InMo3 in Pm-3n, (210) facet by ML-RPBE => adsorption energy of O by RPBE -1.32 eV
Pt2PdMgO6 in Cmmm by ML-HSE06 => electronic permittivity 6.79